Rough figures, taken from calculations and perturbed at random

{"formula": "monoclinic hafnium(IV) oxide", "sg": "No. 14", "case": "S_O-Li_i", "xc": "approximate hybrid DFT (HSE06)", "remark": "some electrons of S_O–Li_i(0) may be the host's own; some electrons of S_O–Li_i(-1) may be the host's own; a level of S_O–Li_i may be missing", "ε(0/-) − E_v [eV]": 5.51}
{"formula": "Si (elemental silicon)", "case": "Ga_Si-Fe_i", "xc": "approximate hybrid DFT (HSE06)", "complex binding energy (E_F at the VBM, > 0 is attractive) [eV]": 1.04}
{"formula": "β-gallium sesquioxide", "sg": "No. 12", "case": "Ge_Ga-O_i", "xc": "approximate hybrid DFT (HSE06)", "ε(+/-) − E_v [eV]": 2.62}
{"formula": "α-aluminum(III) oxide", "case": "Mg_Al-Cu_i", "xc": "approximate hybrid DFT (HSE06)", "remark": "the host may rearrange around Mg_Al–Cu_i(-2); Mg_Al–Cu_i can rearrange into a lower defect", "ε(0/2-) − E_v [eV]": 7.17}
{"formula": "4H-carborundum", "case": "Be_Si-Ga_Si", "xc": "approximate hybrid DFT (HSE06)", "complex binding energy (Be_Si^{0} + Ga_Si^{0} ⇌ (Be_Si-Ga_Si)^{0}, > 0 is attractive) [eV]": -0.27}
{"formula": "Cu2O (red copper oxide)", "sg": "No. 224", "case": "Mg_Cu-Va_Cu", "xc": "approximate hybrid DFT (HSE06)", "remark": "the host may rearrange around v_Cu(0)", "complex binding energy (neutral pair from neutral constituents, > 0 is attractive) [eV]": 3.49}
{"formula": "bixbyite diindium trioxide", "sg": "No. 206", "case": "N_O-Ti_In", "xc": "approximate hybrid DFT (HSE06)", "E_c − ε(2+/0) [eV]": 0.84}
{"formula": "sinoite (disilicon dinitride oxide)", "case": "Al_Si-N_O", "xc": "approximate hybrid DFT (HSE06)", "complex binding energy (Al_Si^{0} + N_O^{0} ⇌ (Al_Si-N_O)^{0}, > 0 is attractive) [eV]": -0.23}
{"formula": "InGaZnO4", "sg": "P2/m", "case": "Al on Zn's site next to interstitial H, an ordered alloy", "xc": "approximate hybrid DFT (HSE06)", "remark": "at or just beyond a band edge in HSE06", "ε(2+/0) − E_v [eV]": 3.12}
{"formula": "HfZrO4 (hafnium zirconate)", "sg": "No. 7", "case": "La_Zr-Sc_Hf, an ordered alloy", "xc": "approximate hybrid DFT (HSE06)", "remark": "the host may rearrange around La_Zr–Sc_Hf(+2); the host may rearrange around La_Zr(+1); the host may rearrange around Sc_Hf(+1)", "complex binding energy (La_Zr^{+} + Sc_Hf^{+} ⇌ (La_Zr-Sc_Hf)^{2+}, > 0 is attractive) [eV]": 0.66}
{"formula": "cubic yttrium sesquioxide", "case": "Hf_Y-H_i", "xc": "approximate hybrid DFT (HSE06)", "complex binding energy (Hf_Y^{+} + H_i^{+} ⇌ (Hf_Y-H_i)^{2+}, > 0 is attractive) [eV]": -0.58}
{"formula": "GaAs (gallium monoarsenide)", "case": "Ga_As-S_As", "xc": "approximate hybrid DFT (HSE06)", "complex binding energy (Ga_As^{0} + S_As^{+} ⇌ (Ga_As-S_As)^{+}, > 0 is attractive) [eV]": 0.6}
{"formula": "monoclinic ZrO2", "sg": "P21/c", "case": "Sr on Zr's site next to a vacancy of O", "xc": "approximate hybrid DFT (HSE06)", "remark": "the host may rearrange around Sr_Zr–v_O(+2); the host may rearrange around Sr_Zr(0)", "complex binding energy (Sr_Zr^{0} + Va_O^{2+} ⇌ (Sr_Zr-Va_O)^{2+}, > 0 is attractive) [eV]": 1.13}
{"formula": "ZnS (zinc monosulfide)", "sg": "No. 216", "case": "Be_i diffusion, zinc-blende, doubly positive", "xc": "approximate hybrid DFT (HSE06)", "migration energy (E_m) for three-dimensional transport [eV]": 1.51}
{"formula": "diamond-cubic Ge", "sg": "Fd-3m", "case": "As on Ge's site next to Sb on Ge's site", "xc": "approximate hybrid DFT (HSE06)", "complex binding energy (neutral pair from neutral constituents, > 0 is attractive) [eV]": 0.18}
{"formula": "GaP (gallium monophosphide)", "case": "Cd_Ga-Cd_Ga", "xc": "approximate hybrid DFT (HSE06)", "complex binding energy (E_F at the CBM, > 0 is attractive) [eV]": -0.42}